Approximate values from a learned model:

We ran ML-r2SCAN meta-GGA on Ni2Ge on InGaAs2(001) and found that its interfacial energy is 1.06 J/m². When Sc6Ca2O11(100) surface (P4_2/mnm, #136) is calculated with ML-r2SCAN meta-GGA, the ionization energy is 5.55 eV.